Neural-network predictions for possibly hypothetical materials (not first-principles results).

compound	method	remark	formation energy relative to the pure elements [eV per atom]
amorphous silicon boron oxide (Si0.94B0.06O1.97)	ML-r2SCAN+rVV10	a learned potential made the glass	-2.95
amorphous hafnium titanium aluminum niobium oxide (Ti/(Hf+Ti+Al+Nb) = 0.2, Al/(Hf+Ti+Al+Nb) = 0.15, Nb/(Hf+Ti+Al+Nb) = 0.09)	ML-r2SCAN+rVV10	a learned potential made the glass	-3.50